Surrogate-model predictions

zinc-blende InP (space group F-43m), Te on P's site next to interstitial H / ML-predicted HSE06 (remark: shallow levels aren't counted) / (0/2+) defect level above the top of the valence band: 0.81 eV
alpha-Al2O3 (space group R-3c), tantalum–indium complex (Ta_{Al}–In_{Al}) / surrogate HSE06 (remark: shallow levels aren't counted) / (0/+) defect level above the top of the valence band: 5.7 eV
Si, cobalt–carbon complex (Co_{i}–C_{Si}) / ML-HSE06 (remark: shallow levels aren't counted) / (0/+) defect level above the top of the valence band: 0.9 eV
beta-Ga2O3 (space group C2/m), scandium–niobium complex (Sc_{Ga}–Nb_{Ga}) / surrogate HSE06 (remark: shallow levels aren't counted) / (+/2+) defect level above the top of the valence band: 2.81 eV
GaN, titanium–sulfur complex (Ti_{Ga}–S_{N}) / ML-HSE06 (remark: shallow levels aren't counted) / (+/2+) defect level above the top of the valence band: 2.01 eV
HfZrO4 (space group Pc), C on O's site next to In on Zr's site, an ordered alloy / ML-predicted HSE06 (remark: shallow levels aren't counted) / (-/+) defect level above the top of the valence band: 3.29 eV
hafnon (HfSiO4), hydrogen–copper complex (H_{i}–Cu_{i}) / ML-HSE06 (remark: shallow levels aren't counted) / (2+/3+) defect level above the top of the valence band: 1.7 eV
monoclinic HfO2 (space group P21/c), K on Hf's site next to interstitial Mn / ML-HSE06 (remark: shallow levels aren't counted) / (0/+) defect level above the top of the valence band: 1.92 eV
cubic BN, titanium–carbon complex (Ti_{B}–C_{N}) / surrogate HSE06 (remark: shallow levels aren't counted) / (0/+) defect level above the top of the valence band: 0.08 eV
rutile SnO2, chromium–tantalum complex (Cr_{i}–Ta_{Sn}) / ML-predicted HSE06 (remark: shallow levels aren't counted) / (+/2+) defect level above the top of the valence band: 2.18 eV
monoclinic ZrO2, strontium–barium complex (Sr_{Zr}–Ba_{Zr}) / surrogate HSE06 (remark: shallow levels aren't counted) / (2-/0) defect level above the top of the valence band: 1.59 eV
anatase TiO2, lanthanum–hafnium complex (La_{Ti}–Hf_{Ti}) / ML-HSE06 (remark: shallow levels aren't counted) / (0/+) defect level above the top of the valence band: 0.91 eV